| Compound | Symmetry | System | Method | Remark | Result |
|---|---|---|---|---|---|
| BiIn2SbO8 | Cmmm | In self-interstitial | ML-HSE | further charges may be stable | (+/0) donor level above the valence band 1.37 eV |
| BaCdThTe4 | Ama2 | - | ML-r2SCAN and r2SCAN+rVV10 | - | ε(0) 14.7 |
| amorphous La68Lu32 oxide | - | - | ML-r2SCAN with HSE06's shift | a learned potential made the glass; this method failed a lab check | estimated Tauc-plot optical bandgap 4.90 eV |
| Cs2Rb3Y3SnTe10 | P-1 | - | ML-r²SCAN | - | clamped-ion permittivity ε∞ computed with the r2SCAN functional 6.25 |
| amorphous Ti0.7Si0.3O2 on GaP | - | - | ML-r2SCAN with hybrid band edges | a learned potential made the glass; this method failed a lab check | Ec(Ti0.7Si0.3O2) - Ec(GaP) 0.60 eV |
| KNa2DySi6O15 | P-3m1 | - | ML-r²SCAN | - | electron band mass 0.51 mₑ |
| CeYSi (010) surface | Pnma | - | ML-GGA-PBEsol | - | work function 3.05 eV |
| Ti(0001)/WO3(001) interface | - | - | ML-r2SCAN+rVV10 with HSE06 band edges | - | Schottky barrier height for electrons 0.05 eV |